{"formula": "Ho2Rh3Ge", "sg": "Pmm2", "xc": "ML-r²SCAN", "shear modulus of elasticity [GPa]": 42.3}
{"formula": "BaAg2Au4", "sg": "I4/mmm", "xc": "ML-r²SCAN", "shear modulus of elasticity [GPa]": 20.3}